Estimated by a model fitted to DFT

| compound | symmetry | system | theory | remark | result |
|---|---|---|---|---|---|
| monoclinic hafnium oxide | - | potassium substitutional on hafnium complexed with a copper interstitial (K_Hf–Cu_i) | estimated HSE | shallow levels aren't counted | transition level ε(2+/+) measured from the VBM 0.74 eV |
| argutite (germanium dioxide) | - | fluorine substitutional on oxygen complexed with a lanthanum substitutional on germanium (F_O–La_Ge) | ML-predicted HSE | shallow levels aren't counted | transition level ε(2+/+) measured from the VBM 0.18 eV |
| quartz (silica) | No. 154 | carbon substitutional on oxygen complexed with a native oxygen interstitial (C_O–O_i) | ML-HSE | shallow levels aren't counted | transition level ε(-/2-) measured from the VBM 6.69 eV |
| cubic boron arsenide | No. 216 | aluminum substitutional on boron complexed with a tungsten substitutional on boron (Al_B–W_B) | estimated HSE | shallow levels aren't counted | transition level ε(+/0) measured from the VBM 1.34 eV |
| beta-gallium oxide | - | germanium substitutional on gallium complexed with a nitrogen interstitial (Ge_Ga–N_i) | ML-estimated HSE | shallow levels aren't counted | transition level ε(3+/2+) measured from the VBM 0.91 eV |
| diamond cubic Si | Fd-3m | Ag on Si's site next to Ge on Si's site | ML-HSE | shallow levels aren't counted | transition level ε(0/-) measured from the VBM 0.79 eV |
| cubic indium oxide | - | aluminum substitutional on indium complexed with an iron interstitial (Al_In–Fe_i) | surrogate HSE | shallow levels aren't counted | transition level ε(3+/2+) measured from the VBM 0.93 eV |
| hexagonal lanthanum oxide | No. 164 | beryllium substitutional on lanthanum complexed with a lanthanum-on-oxygen antisite defect (Be_La–La_O) | ML-predicted HSE | shallow levels aren't counted | transition level ε(2+/0) measured from the VBM 3.36 eV |
| rutile tin dioxide | - | fluorine interstitial complexed with a sodium interstitial (F_i–Na_i) | ML-estimated HSE | shallow levels aren't counted | transition level ε(+/0) measured from the VBM 0.58 eV |
| alpha-alumina | No. 167 | carbon substitutional on oxygen complexed with a copper interstitial (C_O–Cu_i) | ML-HSE | shallow levels aren't counted | transition level ε(7+/6+) measured from the VBM 0.35 eV |
| HfZrO4 (HZO) | No. 7 | rhenium substitutional on zirconium complexed with a lithium interstitial (Re_Zr–Li_i), ordered alloy structure | estimated HSE | shallow levels aren't counted | transition level ε(4+/3+) measured from the VBM 2.44 eV |
| w-aluminum nitride | - | niobium substitutional on aluminum complexed with a tin substitutional on aluminum (Nb_Al–Sn_Al) | ML-predicted HSE | shallow levels aren't counted | transition level ε(2+/+) measured from the VBM 3.2 eV |
| hafnon (hafnium silicate) | - | iron substitutional on silicon complexed with the silicon vacancy (Fe_Si–V_Si) | ML-HSE | shallow levels aren't counted | transition level ε(0/-) measured from the VBM 1.78 eV |
| 3C-SiC | F-43m | B on Si's site next to Na on C's site | ML-HSE | shallow levels aren't counted | transition level ε(-/2-) measured from the VBM 2.14 eV |
| wurtzite gallium nitride | No. 186 | lanthanum substitutional on gallium complexed with a nickel interstitial (La_Ga–Ni_i) | ML-estimated HSE | shallow levels aren't counted | transition level ε(2+/+) measured from the VBM 0.88 eV |
| m-zirconia | - | lanthanum substitutional on zirconium complexed with a chromium interstitial (La_Zr–Cr_i) | ML-estimated HSE | shallow levels aren't counted | transition level ε(2+/+) measured from the VBM 2.1 eV |
| zinc-blende gallium arsenide | No. 216 | barium substitutional on gallium complexed with a lanthanum substitutional on gallium (Ba_Ga–La_Ga) | ML-predicted HSE | shallow levels aren't counted | transition level ε(0/-) measured from the VBM 0.38 eV |
| 2H-WSe2 | P63/mmc | Ga on Se's site next to Sc on W's site | ML-predicted HSE | shallow levels aren't counted | transition level ε(+/0) measured from the VBM 0.08 eV |
| zinc-blende indium phosphide | No. 216 | selenium substitutional on phosphorus complexed with a zirconium substitutional on indium (Se_P–Zr_In) | surrogate HSE | shallow levels aren't counted | transition level ε(2+/0) measured from the VBM 1.33 eV |
| CaF2 (calcium fluoride) | No. 225 | niobium substitutional on calcium complexed with a vanadium interstitial | estimated HSE | shallow levels aren't counted | transition level ε(+/0) measured from the VBM 7.18 eV |
| zinc-blende ZnSe | F-43m | Zr on Zn's site next to interstitial Li | surrogate HSE | shallow levels aren't counted | transition level ε(3+/+) measured from the VBM 1.42 eV |
| C-type yttrium oxide | - | carbon substitutional on oxygen complexed with a hydrogen interstitial (C_O–H_i) | ML-estimated HSE | shallow levels aren't counted | transition level ε(7+/5+) measured from the VBM 1.08 eV |
| wurtzite zinc oxide | - | tin substitutional on zinc complexed with a beryllium interstitial (Sn_Zn–Be_i) | ML-estimated HSE | shallow levels aren't counted | transition level ε(4+/2+) measured from the VBM 1.51 eV |
| BN (boron nitride) | No. 216 | tantalum substitutional on boron complexed with a potassium interstitial (Ta_B–K_i) | ML-predicted HSE | shallow levels aren't counted | transition level ε(0/-) measured from the VBM 5.42 eV |